Estimates, from a fitted model

Columns: ML-estimated energy gap [eV]; ML-estimated thermal conductivity [W/(m K)]; ML-estimated Debye temperature θ_D [K]
Cs2AgBi0.4Sb0.6Br6 | 2.14 0.34 138
Al0.6B0.4N | 5.91 25 1054
AsF₉OSb | 5.70 1.4 200
Cs₂SnBr₄.₅Cl₁.₅ | 3.28 0.53 117
CuN₁.₉₅P₀.₀₅C₂S₂ | 1.49 3.3 223
In3As2.11P0.89 | 0.62 14 257
Ca₂CdN₂ | 1.47 5.1 402
La0.8Y0.2H3 | 2.08 3.3 415